ML estimates for real and hypothetical materials:

ML-r2SCAN+rVV10 predicts that Ra₂In₄Se₃S₅ in #156 has a shear elastic modulus of 15.1 GPa.